Approximate values from a learned model for real and hypothetical materials (not first-principles results):

orthorhombic YGeH in Cmcm by ML-DFT (PBEsol) -> resistivity at 300 K 21.7 μΩ cm
orthorhombic Fe3Pd3Pt2 in Cmmm by ML-DFT (r2SCAN) -> resistivity at 300 K 6.6 μΩ cm
tetragonal In2Ni in I4/mmm by ML-DFT (r2SCAN) -> resistivity at 300 K 8.2 μΩ cm
Ti3Mn3Ag6Ge4 in P63/mmc by ML-DFT (r2SCAN) -> resistivity at 300 K 84 μΩ cm
La4YCu5 in P4/mmm by ML-DFT (r2SCAN) -> resistivity at 300 K 37.0 μΩ cm
orthorhombic NbNi2S2 in Pnma by ML-DFT (r2SCAN) -> resistivity at 300 K 83 μΩ cm
HfSn2B2Au in Cmcm by ML-PBEsol with spin–orbit coupling -> resistivity at 300 K 18.1 μΩ cm
cubic Gd3InN in Pm-3m by ML-DFT (PBEsol) -> resistivity at 300 K 37.9 μΩ cm
orthorhombic TaRhSb2 in Amm2 by ML-DFT (r2SCAN) -> resistivity at 300 K 72 μΩ cm
tetragonal NaAg5In in I-4m2 by ML-DFT (r2SCAN) -> resistivity at 300 K 7.8 μΩ cm
rhombohedral Pd5InSb in R3m by ML-DFT (r2SCAN) -> resistivity at 300 K 12.0 μΩ cm
La10Zn9Ag5 in R-3m by ML-DFT (r2SCAN) -> resistivity at 300 K 184 μΩ cm